Estimated by a model fitted to DFT

| Crystal | Theory | Interfacial work of separation [J/m²] |
|---|---|---|
| Ta$_{2}$C(01$\bar{1}$1) deposited on Au(110) | ML-estimated r²SCAN+rVV10 | 3.03 |